Q: What does ML-r2SCAN give for Ca3SnGe2Bi3PdPt4 in P-1?
A: The Drude plasma frequency is 3.6 eV.

Task: estimate the ML-r2SCAN+rVV10 with HSE06 band edges result for germanium monosulfide monolayer in contact with niobium carbide (100) (remark: this method failed a lab check).
Answer: n-type barrier height 0.6 eV